Estimates, from a fitted model

For each compound: ML-estimated formation enthalpy [eV/atom]; ML-estimated atomic volume [Å³ per atom]; ML-estimated Debye temperature θ_D [K]
Zn2RbO4: -1.29 15.2 297
Gd3YMnNi10: -0.37 15.1 304
Bi3Ni17BaSb4: -0.18 15.2 257
Mo3Gd4: 0.00 24 188
strontium bromate: -0.82 16.4 257
Rb2CeNaCl6: -2.44 32 194
Ge2Se3: -0.34 26 171
tetragonal V0.873Si0.097Sb2 (I4/mcm, no. 140): -0.17 21 256